This document contains no calculations or measurements, only machine-learned estimates of what each named method would give. Some random noise has been added.

Result for TiO2(100) (rutile structure) coated with Co(0001), with 6.2e14 atoms/cm² of Mn at the boundary (remark: this method failed a lab check: a work of adhesion's change between two substrates), ML-estimated r2SCAN+rVV10 level, relaxed separation work (lower of the values for leaving the impurity on the film or on the substrate): 1.5 J/m2.
ML-estimated HSE binding energy of the complex for neutral defects (energy released on pairing) for La on Ge's site next to Se on Ge's site in diamond-cubic Ge (Fd-3m): about 2.7 eV.
The dopant segregation energy (best interface site relative to the semiconductor interior, negative if the interface is preferred) for the S-on-Si substitution sitting between the amorphous Y0.9Hf0.1O1.55 film and the SiGe3(001) surface (remark: an idealized interface; a learned potential made the glass), according to ML-estimated r²SCAN, is about -1.2 eV.
Evaluating the association energy for neutral defects (energy cost of separating the pair) for a zirconium–titanium defect pair (Zr(In)–Ti(i)) in InP with ML-estimated HSE gives 0.9 eV.
Note that the ML-estimated r²SCAN interface segregation energy (lowest-energy interface site minus semiconductor bulk site) for the Al-on-Si substitution at the boundary between Si(111) and a film of Lu (remark: an idealized interface) is -1.6 eV.
For the energy of segregation (dopant at the optimal interface site minus dopant in the semiconductor) of substitutional Sb on the Si site at the interface that Si(110) forms with NiP (remark: an idealized interface), ML-estimated r²SCAN yields -0.8 eV.
As for silver at the indium position adjacent to an interstitial molybdenum atom in bixbyite In₂O₃, the E_bind (positive means attraction) for neutral defects with ML-estimated HSE comes out at 4.0 eV.
The ML-estimated HSE value of the E_bind (neutral pair from neutral constituents, positive means attraction) for a nearest-neighbor Sb_La–Ru_La pair in A-La2O3 is about 0.63 eV.
The entry for interstitial Co next to interstitial vanadium in MgO (Fm-3m) records the ML-estimated HSE binding energy (neutral pair from neutral constituents, energy cost of separating the pair) as 3.78 eV.
Checked the ML-estimated r²SCAN segregation energy (negative when the best interface site is more stable than a site inside the semiconductor) for one Mg atom in place of a host Si atom sitting between the Lu film and the SiGe(110) surface (remark: an idealized interface) and got -2.24 eV.
The ML-estimated HSE value of the neutral-pair binding energy for an extra Cu atom on the monolayer adjacent to an added W atom on top of the layer in ML WS2 is 0.9 eV.
The ML-estimated HSE functional places the E_bind (neutral defects, positive = bound) for the Pd_{Zr}-Zr_{i} complex in Hf1 O4 Zr1 (Pc, no. 7, ordered alloy structure) at 8.71 eV.
ML-estimated HSE predicts the Eb for neutral pair from neutral constituents (positive if bound) for P on O's site next to interstitial Mn in cubic Y2O3 (Ia-3) to be 4.1 eV.
For the incremental interstitial binding energy for interstitial Sc trapped by the Te4V cluster in diamond cubic Si (Fd-3m) (remark: all defects neutral), the ML-estimated HSE value is about 0.31 eV.
In this work, the segregation energy for a single Mg atom replacing Si at the interface of SiGe(100) with an overlayer of VSi2 (CrSi2 type) (remark: an idealized interface) at the ML-estimated r²SCAN level is about -1.4 eV.
Question: For the Mg-B pair (Mg_W–Bᵢ) in 2H-WSe₂ (P6₃/mmc), what is the E_b (neutral pair from neutral constituents, positive if bound) in ML-estimated HSE? Answer: 2.0 eV.
Entry for Sc incorporated on the Ge sublattice adjacent to a Ge vacancy in zinc-blende SiGe (F-43m, chemically ordered alloy): ML-estimated HSE binding energy (positive if they attract) (between neutral defects) = 2.9 eV.
For substitutional Zn on the Si site at the amorphous Ta0.9Nb0.1O2.5/Si(100) interface (remark: an idealized interface; a learned potential made the glass), we find the ML-estimated r²SCAN dopant segregation energy (positive if the dopant prefers the semiconductor interior to every interface site) to be 0.06 eV.
